ML-DFT (r2SCAN) gives CaLa2Te4 in C2/m a shear modulus of 15 GPa.
ML-HSE06+SOC predicts that the Ga0.6875In0.3125As/Al0.6875In0.3125P heterojunction grown on In0.125Ga0.875As(001) (remark: this method failed a lab check) has a hole barrier from the first layer into the second of 0.8 eV.
ML-DFT (r2SCAN) gives GePbSe4 in Cm (remark: without LO-TO splitting) a highest zone-center phonon of 300 cm⁻¹.
ML-r2SCAN+rVV10 gives the ML phosphorene/Y (10-10) interface a unrelaxed work of separation of 4.5 J/m².
ML-DFT (r2SCAN) gives amorphous Fe47Co23P17Si13 (remark: a learned potential made the glass) a formation energy of -0.2 eV/atom.
ML-r2SCAN+rVV10 predicts that KTeF5 in Pnma has a hole mass of 7 m_e.
ML-DFT (r2SCAN) predicts that non-crystalline Ge0.9Al0.1O1.95 (remark: a learned potential made the glass) has a static dielectric constant of 5.8.
ML-r2SCAN+rVV10 gives LiAg2NbTe4 in P-42m a hole mass of 0.6 m_e.